Machine-learning estimates, not calculations

[ML-estimated r²SCAN+rVV10] Pbcn W2C(010) on Fm-3m Pd(110): work of interfacial separation = 4.57 J m-2
[ML-estimated r²SCAN+rVV10] monoclinic Ga2Se3(010) with a cubic CoSi(110) overlayer (remark: this method failed a lab check: work of separation): work of interfacial separation = 0.95 J m-2
[ML-estimated r²SCAN+rVV10] rhombohedral CdCl2(0001) with a rock-salt CdO(100) overlayer: work of interfacial separation = 0.37 J m-2
[ML-estimated r²SCAN+rVV10] tetragonal AlInAs2(001) [zincblende (100)] with an orthorhombic SiSe2(110) overlayer: work of interfacial separation = 0.29 J m-2
[ML-estimated r²SCAN+rVV10] fcc Pb(100) with a hexagonal Sr(10-10) overlayer: work of interfacial separation = 1.22 J m-2
[ML-estimated r²SCAN+rVV10] tetragonal CuInS2(103) with an α-Al(111) overlayer (remark: this method failed a lab check: work of separation): work of interfacial separation = 1.25 J m-2
[ML-estimated r²SCAN+rVV10] cubic CsPbF3(100) with a TiSi2(111) (Fddd) overlayer (remark: this method failed a lab check: work of separation): work of interfacial separation = 0.66 J m-2
[ML-estimated r²SCAN+rVV10] β-CdUO4(010) with an orthorhombic Co2Si(100) overlayer (remark: this method failed a lab check: work of separation): work of interfacial separation = 2.27 J m-2
[ML-estimated r²SCAN+rVV10] tetragonal Zr5Te4(100) with a cubic Laves phase YPt2(110) overlayer: work of interfacial separation = 1.4 J m-2
[ML-estimated r²SCAN+rVV10] α-Ta(110) with an orthorhombic PtGe2(101) overlayer: work of interfacial separation = 3.8 J m-2
[ML-estimated r²SCAN+rVV10] α2-Ti3Al(20-21) with a hexagonal Cd(0001) overlayer: work of interfacial separation = 2.4 J m-2
[ML-estimated r²SCAN+rVV10] P63/mmc Ru(0001) on R-3m BaNiF6(11-20) (remark: this method failed a lab check: work of separation): work of interfacial separation = 2.13 J m-2
[ML-estimated r²SCAN+rVV10] monoclinic Zn2V2O7(110) with a tetragonal BaMoO4(101) overlayer: work of interfacial separation = 0.63 J m-2
[ML-estimated r²SCAN+rVV10] cubic RhSi(110) with a cubic HfRu(110) overlayer: work of interfacial separation = 4.3 J m-2
[ML-estimated r²SCAN+rVV10] tetragonal BaNb7O9(001) with a face-centered cubic Ag(111) overlayer: work of interfacial separation = 1.09 J m-2
[ML-estimated r²SCAN+rVV10] trigonal Tm2O2S(0001) with a rhombohedral Ca2PI(0001) overlayer: work of interfacial separation = 0.18 J m-2
[ML-estimated r²SCAN+rVV10] cubic CaF2(110) with a cubic Sc3InN(110) overlayer (remark: this method failed a lab check: work of separation): work of interfacial separation = 1.07 J m-2
[ML-estimated r²SCAN+rVV10] Pnma LaLuO3(100) on I-42m Cu2ZnGeSe4(001): work of interfacial separation = 0.8 J m-2
[ML-estimated r²SCAN+rVV10] YTaO4(010) with an Ir(001) overlayer (remark: this method failed a lab check: a work of adhesion's change between two substrates): work of separation (WoS) = 1.15 J m-2
[ML-estimated r²SCAN+rVV10] I4/mcm Ta2Si(101) on Fm-3m Cu(100): work of interfacial separation = 3.87 J m-2
[ML-estimated r²SCAN+rVV10] cubic Fe4N(100) with a MoSi2-type TaNi2(001) overlayer: work of interfacial separation = 4.67 J m-2
[ML-estimated r²SCAN+rVV10] cubic CoSi2(111) with a bcc Cr(110) overlayer: work of interfacial separation = 3.92 J m-2
[ML-estimated r²SCAN+rVV10] hexagonal KSnAs(10-10) with a tetragonal NbP(001) overlayer (remark: this method failed a lab check: work of separation): work of interfacial separation = 2.08 J m-2
[ML-estimated r²SCAN+rVV10] Pd(001) on Ni2Si(101) (Co2Si structure) (remark: this method has passed no lab check, and failed one on pairs that react): work of separation (WoS) = 4.15 J m-2